Estimates, from a fitted model

For each compound: ML-estimated compression modulus [GPa]; ML-estimated thermal conductivity [W/(m K)]; ML-estimated heat of formation [eV per atom]
PrY | 36, 11.2, -0.07
Cmcm As0.66BTa0.34 | 180, 37.2, -0.35
La0.5Nd0.5H1.9 | 67, 28.6, -0.72
Rh<sub>5</sub>PB<sub>2</sub> | 240, 12.8, -0.50
iron phosphide (Fe<sub>8</sub>P) | 160, 12.2, -0.14
AlYP | 80, 21.2, -1.1
V<sub>0.97</sub>Sb<sub>1.9</sub>Bi<sub>0.1</sub> | 90, 2.94, -0.17
FeSi(OH)6 | 68, 2.19, -1.6
Ca2S | 42, 27.5, -1.6
gallium molybdenum oxide (GaMo<sub>4</sub>O<sub>8</sub>) | 200, 5.9, -2.0
magnesium chromium selenide (MgCr<sub>2</sub>Se<sub>4</sub>) | 74, 3.29, -0.9
Zr<sub>3</sub>H<sub>3</sub>S<sub>6</sub>Bi | 35, 1.91, -1.1
RbSiPSe<sub>5</sub> | 18, 0.84, -0.64
strontium titanium vanadium oxide (Sr<sub>5</sub>Ti<sub>3</sub>V<sub>2</sub>O<sub>16</sub>) | 150, 3.51, -3.3
SbIF<sub>6</sub> | 13, 1.23, -1.9
Ca4O3 | 74, 4.81, -2.7